Values estimated by a neural network for materials that may not exist.

ML-DFT-r2SCAN run on TbTa₃ (R3̄m), (0001) slab finished: Ead of H using r²SCAN = -0.95 eV
ML-DFT-r2SCAN run on Sn₃AgMg₄Ca₅ (P4/mmm), (221) slab finished: Ead of F using r²SCAN = -3.02 eV
ML-RPBE run on CuPdSr (P6̄m2), (101̄0) slab finished: ΔE_OH* (RPBE) = -1.30 eV
ML-DFT-r2SCAN run on LuScO₃ (lutetium scandate) (Ibca), (111) slab finished: Ead of H using r²SCAN = 0.44 eV
ML-DFT-r2SCAN run on VScCa₂O₆ (P2₁/c), (101̄) slab finished: Ead of H using r²SCAN = -0.96 eV
ML-DFT-r2SCAN run on SnSrAs (P4/nmm), (110) slab finished: ΔE_ads(CH₃) at the r²SCAN level = 0.62 eV
an ML model of the study of adsorption in HSE06+D4 (starting from r²SCAN+rVV10's structures) run on CuBiP₂S₆ (R3̄), (0001) slab finished: HSE06+D4 adsorption energy of hydrogen = 1.32 eV
ML-RPBE run on Mn₂CoS₄ (Fd3̄m), (111) slab finished: ΔE_OOH* (RPBE) = 3.46 eV
an ML model of the study of adsorption in HSE06+D4 (starting from r²SCAN+rVV10's structures) run on Hf₈YSrC₃N₇ (P2/m), (101) slab finished: HSE06+D4 adsorption energy of oxygen = -0.66 eV
ML-DFT-r2SCAN run on Ag₂Rh₃Sr₈ (Cmmm), (110) slab finished: ΔE_ads(H₂O) at the r²SCAN level = -0.79 eV
ML-RPBE run on Cu2IrO5 (C2/c), (11-1) surface finished: RPBE ΔE_ads(*O) = 2.57 eV
an ML model of the study of adsorption in HSE06+D4 (starting from r²SCAN's structures) run on MnSc₂Hf₂SiO₁₀ (Pnma), (001) slab finished: HSE06+D4 adsorption energy of hydrogen = 0.46 eV
ML-RPBE run on SnAg₄Ni₃ (I4/mmm), (001) slab finished: RPBE ΔE_ads(*H) = 0.09 eV
ML-BEEF-vdW, on RPBE's structures run on Al₂V₃B (P4₁32), (110) slab finished: BEEF-vdW hydrogen adsorption energy E_ads = -0.88 eV
an ML model of the study of adsorption in HSE06 (starting from r²SCAN's structures) run on CaHf2N3 (Pnma), (102) surface finished: ΔE_H* (HSE06) = -0.37 eV
ML-RPBE run on AlCuHf (Pnma), (210) slab finished: RPBE ΔE_ads(*C) = 1.57 eV